Estimates for ideal, clean interfaces

We ran estimated r²SCAN+rVV10 on R-3m Ba3Nb2O8(0001) on P63mc AlN(10-10) and found that its work of separation (WoS) is 1.74 J/m^2.
We ran estimated r²SCAN+rVV10 on LaNi$_2$(110) [Fd$\bar{3}$m] grown on potassium fluoride (100) [Fm$\bar{3}$m] (remark: this method failed a lab check: work of separation) and found that its work of separation (WoS) is 0.52 J/m^2.
We ran estimated r²SCAN+rVV10 on PaIr$_3$(110) [Pm$\bar{3}$m] grown on titanium trisulfide (001) [P2$_1$/m] (remark: this method failed a lab check: work of separation) and found that its work of separation (WoS) is 2.26 J/m^2.
When ruthenium aluminide (100) [Pm$\bar{3}$m] grown on SrPd$_2$(100) [Fd$\bar{3}$m] is calculated with estimated r²SCAN+rVV10, the work of separation (WoS) is 2.95 J/m^2.
We ran estimated r²SCAN+rVV10 on Fm-3m Au(110) on Pbcm TlF(100) (remark: this method failed a lab check: work of separation) and found that its work of separation (WoS) is 0.73 J/m^2.
When Ru$_2$B$_3$(10$\bar{1}$0) [P6$_3$/mmc] grown on tungsten(110) [Im$\bar{3}$m] is calculated with estimated r²SCAN+rVV10, the work of separation (WoS) is 5.4 J/m^2.
When Zr$_5$Ge$_3$(10$\bar{1}$0) [P6$_3$/mcm] grown on YGe(010) [Cmcm] is calculated with estimated r²SCAN+rVV10, the work of separation (WoS) is 2.89 J/m^2.
When palladium diarsenide (110) [Pa$\bar{3}$] grown on cobalt chromite (110) [Fd$\bar{3}$m] is calculated with estimated r²SCAN+rVV10 (remark: this method failed a lab check: work of separation), the work of separation (WoS) is 1.43 J/m^2.
When Ti$_3$InN(111) [Pm$\bar{3}$m] grown on barium zirconate (100) [Pm$\bar{3}$m] is calculated with estimated r²SCAN+rVV10 (remark: this method failed a lab check: work of separation), the work of separation (WoS) is 1.91 J/m^2.
When tungsten diphosphide (111) [Cmc2$_1$] grown on nickel disilicide (111) [Fm$\bar{3}$m] is calculated with estimated r²SCAN+rVV10, the work of separation (WoS) is 2.14 J/m^2.
When PtTe(0001) [R$\bar{3}$m] grown on AuSn(10$\bar{1}$0) [P6$_3$/mmc] is calculated with estimated r²SCAN+rVV10, the work of separation (WoS) is 0.72 J/m^2.
When lutetium titanate (100) [Fd$\bar{3}$m] grown on aluminum fluoride (01$\bar{1}$2) [R$\bar{3}$c] is calculated with estimated r²SCAN+rVV10, the work of separation (WoS) is 1.36 J/m^2.
When LaMg$_3$(100) [Fm$\bar{3}$m] grown on hafnium oxide (001) [P4$_2$/nmc] is calculated with estimated r²SCAN+rVV10 (remark: this method failed a lab check: work of separation), the work of separation (WoS) is 1.69 J/m^2.
We ran estimated r²SCAN+rVV10 on thorium monophosphide (100) [Fm$\bar{3}$m] grown on ThRh$_3$(111) [Pm$\bar{3}$m] and found that its work of separation (WoS) is 2.86 J/m^2.
We ran estimated r²SCAN+rVV10 on P21/m Ta2Se3(10-1) on Fm-3m PrH2(111) and found that its work of separation (WoS) is 1.18 J/m^2.
We ran estimated r²SCAN+rVV10 on Ta$_2$GaC(0001) [P6$_3$/mmc] grown on TmMg(100) [Pm$\bar{3}$m] and found that its work of separation (WoS) is 3.37 J/m^2.
When rhodium(001) on a cadmium fluoride (110) substrate is calculated with estimated r²SCAN+rVV10 (remark: this method failed a lab check: a work of adhesion's change between two substrates), the interfacial cleavage energy is 1.42 J/m^2.
We ran estimated r²SCAN+rVV10 on Co$_2$FeAl(110) [Fm$\bar{3}$m] grown on ScPt(111) [Pm$\bar{3}$m] and found that its work of separation (WoS) is 3.34 J/m^2.
We ran estimated r²SCAN+rVV10 on chromium dioxide (101) [P4$_2$/mnm] grown on lead titanate (100) [P4mm] (remark: this method failed a lab check: work of separation) and found that its work of separation (WoS) is 1.67 J/m^2.
When Pm-3m LiTl(100) on Im-3m W(100) is calculated with estimated r²SCAN+rVV10, the work of separation (WoS) is 2.63 J/m^2.
When Pm-3m HfIr3(111) on P4/mmm MnPd(001) is calculated with estimated r²SCAN+rVV10, the work of separation (WoS) is 4.44 J/m^2.
We ran estimated r²SCAN+rVV10 on ErNiSb(110) [F$\bar{4}$3m] grown on tin telluride (100) [Fm$\bar{3}$m] and found that its work of separation (WoS) is 1.28 J/m^2.
When rhodium(001) on a B-terminated zirconium diboride (0001) substrate is calculated with estimated r²SCAN+rVV10 (remark: this method has passed no lab check, and failed one on pairs that react), the interfacial cleavage energy is 5.83 J/m^2.
When trinickel phosphide (101) [I$\bar{4}$] grown on Cu$_3$Al(100) [Pmmn] is calculated with estimated r²SCAN+rVV10, the work of separation (WoS) is 3.26 J/m^2.